LuLiTiO4 [P-1]
functional: ML-HSE06
electronic permittivity: 3.7

CaYAgSe2S [Cmcm], (011) face
functional: ML-r2SCAN
ionization potential: 5.4 eV

HfO2 [Pca2_1], Nb at the Hf position (NbHf)
functional: ML-HSE06
remark: further charges may be stable
transition level above valence band (+1/0): 3.6 eV

Mo, dilute Ge impurity
functional: ML-r2SCAN
heat of solution from its element: 0.0 eV

interface of Al0.1875Ga0.8125As0.4375P0.5625 with GaAs, strained to MgS (110)
functional: ML-HSE06 + spin-orbit coupling
remark: this method failed a lab check
hole barrier from the first layer into the second: -0.3 eV

La2Ag2O2TeS [P4mm], at 300 K
functional: ML-r2SCAN
isotopically pure lattice thermal conductivity: 1.5 W/(m K)

Nb, dilute Zn impurity
functional: ML-r2SCAN
heat of solution from its element: -0.1 eV

Ca2SnGeO6 [P42/nmc]
functional: ML-r2SCAN
hole mass: 2.3 m_e

CdGeP2 [I-42d], Na at the Cd position (NaCd)
functional: ML-HSE06
remark: further charges may be stable
transition level above valence band (0/-1): 0.0 eV

Mn3CrO6 [R-3]
functional: ML-r2SCAN+U and HSE06
electronic permittivity: 6.0

amorphous Sb84Zr16 oxide
functional: ML-r2SCAN+rVV10
remark: a learned potential made the glass
density: 5.6 g/cm³

amorphous Hf87W13 oxynitride with 5% N
functional: ML-r2SCAN+rVV10
remark: a learned potential made the glass
density: 9.0 g/cm³

AgGaPo2 [P3m1], (0001) surface
functional: ML-RPBE
adsorption energy of O by RPBE: 1.5 eV

CaIn(PO4)2 [C2/m]
functional: ML-r2SCAN
bulk modulus: 67 GPa

Cu6Sc2O9 [P-31m]
functional: ML-HSE06
estimated band gap: 2.7 eV

CaAsOF5 [P1]
functional: ML-r2SCAN
remark: without LO-TO splitting
top optical phonon: 877 cm⁻¹

Ca3Te4 [I4/mmm]
functional: ML-r2SCAN, quasi-harmonic to first order
mean linear thermal expansion at 300 K by r2SCAN: 17 10⁻⁶/K

Mg7H6BrGaO3S2 [P212121]
functional: ML-r2SCAN+rVV10
mean electron mass: 0.6 electron masses

tetragonal CdSnP2 (110)/BAsS4 (100) [I-4] heterojunction
functional: ML-r2SCAN+rVV10 with HSE06 band edges
valence offset (film less substrate): 1.2 eV

amorphous Mg61Zr39 oxide
functional: ML-r2SCAN with HSE06's shift
remark: a learned potential made the glass; this method failed a lab check
estimated Tauc gap: 5.3 eV

non-crystalline (Ti0.43Zr0.37Si0.2)O2
functional: ML-r2SCAN+rVV10
remark: a learned potential made the glass
density: 4.2 g/cm³

non-crystalline Al-Y-Si-Sc-O (cation ratio Al:Y:Si:Sc = 48:29:16:7)
functional: an ML model of a learned potential
density: 3.6 g/cm³

Y5Sn3 contact to O-terminated diamond (001)
functional: ML-r2SCAN with HSE06 band edges
remark: this method failed a lab check
electron barrier: 3.8 eV

interface of La0.5Y0.5Al0.5Sc0.5O3 with NaSbO3, strained to BiAl0.25Sc0.75O3 (001)
functional: an ML model of a dielectric-dependent hybrid + spin-orbit coupling
remark: this method failed a lab check
electron barrier from the first layer into the second: -4.0 eV